Estimates from a network trained on simulations for known or invented materials (not calculations)

ML-r2SCAN meta-GGA run on PtHgTl (P-62m) finished: C33 = 106 GPa
ML-r²SCAN+U run on Mn₇Pd₆OF₂₃ (#36) finished: C33 = 109 GPa
ML-r2SCAN meta-GGA run on Sc₄Rh₂AgZn (#10) finished: C33 = 166 GPa
ML-r2SCAN meta-GGA run on AcRhF₆ (#148) finished: C33 = 73 GPa
ML-r2SCAN meta-GGA run on Y₄IrRh₃ (#47) finished: C33 = 173 GPa
ML-r2SCAN meta-GGA run on Sb3Pd4Bi4 (C2221) finished: C33 = 122 GPa
ML-r2SCAN meta-GGA run on Si₁₄Ag₂HgGeSe₂S₁₀ (#14) finished: C33 = 52 GPa
ML-r2SCAN meta-GGA run on YVO₃ (#57) finished: C33 = 335 GPa